# Learned estimates of DFT results for possibly hypothetical materials

Calculations on Imm2 Cu2SnTe3(010) on P63/mmc MoS2(0001) with ML-r2SCAN+rVV10 with HSE06 band edges (remark: this method failed a lab check) yield an electron barrier of 0.55 eV.
Calculations on RaNiS2 (Cmcm) with ML-r2SCAN+rVV10 yield a predicted band gap of 0.29 eV.
With ML-r2SCAN+rVV10, we obtain for Ir(001) in contact with Hf-ended HfB₂(0001) (aluminium diboride type) (remark: this method failed a lab check) a work of separation of 6.57 J/m².
With an ML model of a learned potential, we obtain for melt-quenched amorphous La₀.₇₅Si₀.₂₁Y₀.₀₄O₁.₆ a density of 5.52 g/cm³.